# ML estimates for real and hypothetical materials

Cu₂AgVO₄ (C2/m, #12) by ML-r2SCAN+U (remark: without LO-TO splitting) => highest zone-center phonon frequency 769 cm⁻¹
Co₂AlB₂ (Pmmm, #47) by ML-DFT-r2SCAN => plasma frequency 3.62 eV
Rh7Pt (Fm-3m) by ML-DFT-PBEsol => resistivity at 300 K 5.8 μΩ cm
Ga₃MgB₈ (P6/mmm, #191) by ML-DFT-r2SCAN => bulk modulus 157 GPa